Estimated by a model fitted to DFT

| Compound | Space group | System | Method | Remark | Result |
|---|---|---|---|---|---|
| wurtzite ZnO | P63mc | interstitial Co next to interstitial H | ML-HSE06 | - | E_b (positive if bound) for Fermi level in the middle of the gap -0.34 eV |
| cubic CdTe | - | C–O complex (C_{i}–O_{i}) | ML-HSE06 | - | E_b (positive if bound) for C_{i}^{2+} + O_{i}^{0} -> (C_{i}–O_{i})^{2+} 0.67 eV |
| 4H-SiC | - | defect pair of an Au substitutional on C and interstitial vanadium | ML-predicted HSE06 | shallow levels aren't counted | double donor level (2+/+) below E_c 2.14 eV |
| wurtzite AlN | P6_3mc, hexagonal | C–Fe complex (C_{N}–Fe_{i}) | ML-predicted HSE06 | shallow levels aren't counted | donor level (+/0) above E_v 2.34 eV |
| α-quartz SiO2 | P3_221, trigonal | Ca–Si complex (Ca_{Si}–Si_{i}) | ML-HSE06 | shallow levels aren't counted | acceptor level (0/−) below E_c 2.44 eV |
| cubic Y2O3 | Ia-3, cubic | Si–N complex (Si_{Y}–N_{i}) | surrogate HSE06 | shallow levels aren't counted | transition level (2−/4−) above E_v 5.54 eV |
| HfO2 | Pca21 | Br on O's site next to interstitial N | estimated HSE06 | - | E_b (positive if bound) for neutral pair from neutral constituents 3.17 eV |
| HfZrO4 | Pc | Ca on Hf's site next to Y on Zr's site, an ordered alloy | estimated HSE06 | - | E_b (positive if bound) for Ca_{Hf}^{2-} + Y_{Zr}^{-} -> (Ca_{Hf}–Y_{Zr})^{3-} -0.28 eV |
| InGaZnO4 | P2/m, monoclinic | Mg–Ti complex (Mg_{In}–Ti_{In}), compositionally ordered alloy | estimated HSE06 | - | E_b (positive if bound) for Mg_{In}^{-} + Ti_{In}^{+} -> (Mg_{In}–Ti_{In})^{0} 0.41 eV |
| bixbyite In2O3 | Ia-3 | La on In's site next to interstitial C | estimated HSE06 | - | E_b (positive if bound) for La_{In}^{0} + C_{i}^{0} -> (La_{In}–C_{i})^{0} 0.34 eV |
| 2H-MoS2 | P6_3/mmc, hexagonal | P–O complex (P_{S}–O_{i}) | estimated HSE06 | - | E_b (positive if bound) for P_{S}^{-} + O_{i}^{0} + h⁺ -> (P_{S}–O_{i})^{0} 0.44 eV |
| diamond cubic Si | - | Cu–Cu complex (Cu_{i}–Cu_{i}) | ML-predicted HSE06 | shallow levels aren't counted | donor level (+/0) above E_v 0.67 eV |
| anatase (TiO2) | - | vacancy–Na complex (V_{Ti}–Na_{i}) | estimated HSE06 | shallow levels aren't counted | transition level (+/3−) above E_v 1.71 eV |
| β-Si3N4 | P6_3/m, hexagonal | defect pair of interstitial Cr and interstitial vanadium | surrogate HSE06 | shallow levels aren't counted | double acceptor level (−/2−) above E_v 5.69 eV |
| rhombohedral LiTaO3 | R3c, rhombohedral | migration of the N_{O}–V_{O} pair, q=+3 | ML-predicted HSE06 | - | migration barrier 1.74 eV |
| zincblende InP | - | Be–Ga complex (Be_{In}–Ga_{P}) | ML-HSE06 | - | E_b (positive if bound) for neutral pair from neutral constituents 1.43 eV |
| rhombohedral YOF | R-3m, rhombohedral | Sb hopping between interstitial positions, q=+1 | surrogate r2SCAN | - | migration barrier 1.52 eV |
| wurtzite GaN | P6_3mc, hexagonal | In–Zr complex (In_{Ga}–Zr_{Ga}) | ML-estimated HSE06 | - | E_b (positive if bound) for In_{Ga}^{0} + Zr_{Ga}^{+} -> (In_{Ga}–Zr_{Ga})^{+} 0.02 eV |
| alpha-Al2O3 | R-3c | Li on Al's site next to Sr on Al's site | estimated HSE06 | - | E_b (positive if bound) for Li_{Al}^{+} + Sr_{Al}^{0} -> (Li_{Al}–Sr_{Al})^{+} 1.85 eV |
| A-type La2O3 | - | C–N complex (C_{O}–N_{i}) | ML-predicted HSE06 | shallow levels aren't counted | transition level (−/3−) above E_v 4.06 eV |
| cubic Sc2O3 | - | P–Cu complex (P_{Sc}–Cu_{i}) | estimated HSE06 | shallow levels aren't counted | transition level (4+/3+) above E_v 1.66 eV |
| 2H-WSe2 | P63/mmc | Li on W's site next to Lu on W's site | ML-predicted HSE06 | - | E_b (positive if bound) for neutral pair from neutral constituents 1.78 eV |
| rhombohedral LaAlO3 | R-3c, rhombohedral | Sc–Mn complex (Sc_{Al}–Mn_{i}) | ML-estimated HSE06 | - | E_b (positive if bound) for neutral pair from neutral constituents 0.25 eV |
| C | Fd-3m, cubic | Ga–Si complex (Ga_{C}–Si_{C}) | estimated HSE06 | - | E_b (positive if bound) for neutral pair from neutral constituents -0.99 eV |
| Si2N2O | Cmc21 | S on N's site next to Se on O's site | ML-HSE06 | shallow levels aren't counted | double donor level (2+/+) above E_v 0.42 eV |
| MgO | Fm-3m, cubic | B–Cl complex (B_{Mg}–Cl_{i}) | surrogate HSE06 | shallow levels aren't counted | double donor level (2+/+) above E_v 2.49 eV |
| hexagonal BN | - | Ba–Ti complex (Ba_{B}–Ti_{B}) | ML-predicted HSE06 | - | E_b (positive if bound) for Ba_{B}^{0} + Ti_{B}^{+} -> (Ba_{B}–Ti_{B})^{+} 1.3 eV |
| monoclinic Ga2O3 | - | Cr–Li complex (Cr_{i}–Li_{i}) | ML-estimated HSE06 | - | E_b (positive if bound) for Cr_{i}^{0} + Li_{i}^{+} -> (Cr_{i}–Li_{i})^{+} 0.3 eV |
| ceria (CeO2) | Fm-3m, cubic | F–Sc complex (F_{O}–Sc_{Ce}) | ML-HSE06 | - | E_b (positive if bound) for F_{O}^{+} + Sc_{Ce}^{0} -> (F_{O}–Sc_{Ce})^{+} 0.3 eV |
| zincblende GaP | F-43m, cubic | migration of the As_{P}–V_{P} pair, q=+3 | estimated r2SCAN | - | migration barrier 2.34 eV |
| zinc-blende ZnSe | F-43m | interstitial Cr next to interstitial Fe | ML-predicted HSE06 | - | E_b (positive if bound) for Cr_{i}^{+} + Fe_{i}^{0} -> (Cr_{i}–Fe_{i})^{+} 0.48 eV |
| Cu2O | Pn-3m | Ca on Cu's site next to N on O's site | surrogate HSE06 | - | E_b (positive if bound) for Ca_{Cu}^{+} + N_{O}^{0} -> (Ca_{Cu}–N_{O})^{+} 0.32 eV |